| Compound | Space group | Functional | Remark | Result |
|---|---|---|---|---|
| MoCoPd2 (111) surface | P2/m, No. 10 | ML-r2SCAN | - | E_ads(F) from r2SCAN -1.14 eV |
| Sc2Ni3As2O11 | P1, No. 1 | ML-r2SCAN+U | - | shear modulus μ 84 GPa |
| Cd4OF6 | P63mc, No. 186 | ML-HSE06 | - | predicted E_gap 3.31 eV |
| nickel in titanium at 900 K | - | ML-r2SCAN | - | GB segregation free energy -0.63 eV |
| La2MgP2 (100) surface | P4/mbm, No. 127 | ML-RPBE | - | E_ad of O using RPBE -2.68 eV |
| amorphous Ge28S72 | - | ML-r2SCAN+D3 | a learned potential made the glass | formation energy E_f -0.22 eV/atom |
| Rb2TcI5F | R3m, No. 160 | ML-r2SCAN+rVV10 | - | m_e* 3.8 mₑ |
| Th3Zn3Zr4Pt7Au3Pb7Sn3 | R3m, No. 160 | ML-r2SCAN+rVV10 | - | bulk modulus B 115 GPa |
| VNb4N4 (310) surface | I4/m, No. 87 | ML-r2SCAN | - | electron work function 3.10 eV |
| LaGa2 (0001)/CaP (10-10) | - | ML-r2SCAN+rVV10 with HSE06 band edges | this method failed a lab check | n-type barrier height 0.28 eV |
| Be2InPN4 | I-4, No. 82 | ML-r2SCAN+rVV10 | - | predicted E_gap 3.45 eV |
| Na2SnTe2WO10 | P21/c, No. 14 | ML-r2SCAN | - | ε(0) 16.6 |
| ordered In0.125Ga0.875AgS2 | P21, No. 4 | ML-r2SCAN | without LO-TO splitting | top zone-centre optical mode 375 cm^-1 |
| NaNd(SO4)2 (001) surface | P-1, No. 2 | ML-RPBE | - | E_ad of H using RPBE 1.54 eV |
| film of HfGe2 (010) on Rb3AuO (110) | - | ML-r2SCAN+rVV10 | this method failed a lab check | separation work 0.71 J/m2 |
| amorphous Hf49Ta35Si16 oxide | - | ML-r2SCAN with HSE06's shift | a learned potential made the glass; this method failed a lab check | predicted optical band gap (Tauc) 5.00 eV |
| Ca2Ga3Si4 | Cmce, No. 64 | ML-r2SCAN | - | predicted E_gap 0.00 eV |
| KTlMgSnO4 (11-20) surface | R3c, No. 161 | ML-RPBE | - | E_ad of H using RPBE -0.03 eV |
| Li14La7Al6Fe3 | P63mc, No. 186 | ML-r2SCAN | - | ħω_p 1.24 eV |
| Na0.5K0.5TaO3–PbSnO3 heterointerface on a (001) KNb0.5Sb0.5O3 substrate | - | an ML model of a dielectric-dependent hybrid + spin-orbit coupling | this method failed a lab check | E_c(PbSnO3) - E_c(K0.5Na0.5TaO3) -0.13 eV |
| amorphous S69Ge24Sb7 | - | ML-r2SCAN+D3 | a learned potential made the glass | predicted energy gap excluding band tails 2.35 eV |
| Lu2HoN3 | Immm, No. 71 | ML-r2SCAN | - | bulk modulus B 187 GPa |
| Nb3Cd4GaCoO14 | P-1, No. 2 | ML-r2SCAN+U | - | m_e* 0.53 mₑ |
| AlGaN2 (000-1) covered by HfMo2 | - | ML-r2SCAN | - | interface energy per unit area -0.52 J/m2 |